Approximate values: calculated results with some random noise added.

We report the approximate PBE0 Eb ((In_Hf-Mg_Hf)[1-] formed from In_Hf[1-] + Mg_Hf[0], positive if bound) for an indium–magnesium defect pair (In_Hf–Mg_Hf) in m-HfO₂ as 0.18 eV.
With the approximate HSE06 functional, the Eb (EF at the CBM, positive if bound) for a nitrogen–hydrogen defect pair (N_O–Hᵢ) in cubic Y₂O₃ works out to about -0.15 eV.
Turning to Ca on Ga's site next to a vacancy of Ga in beta-Ga2O3 (C2/m) (remark: Ca_Ga–v_Ga(0) can rearrange into a lower defect; Ca_Ga–v_Ga can rearrange into a lower defect; v_Ga(+1) can rearrange into a lower defect; the host may rearrange around v_Ga(+1); v_Ga can rearrange into a lower defect), the approximate PBE0 Eb ((Ca_Ga-v_Ga)[0] formed from Ca_Ga[1-] + v_Ga[1+], positive if bound) amounts to 1.8 eV.
For a cadmium–vacancy defect pair (Cd_Ga–v_P) in GaP (remark: v_P can rearrange into a lower defect), the Eb ((Cd_Ga-v_P)[2+] formed from Cd_Ga[1-] + v_P[3+], positive if bound) at the approximate r2SCAN level of theory is 1.43 eV.
